ML-r2SCAN with HSE06 band edges predicts that In on the Ag site in InAgSiSe₄ [I4̄] (remark: further charges may be stable) has a (+1/0) defect level above the top of the valence band of 1.55 eV.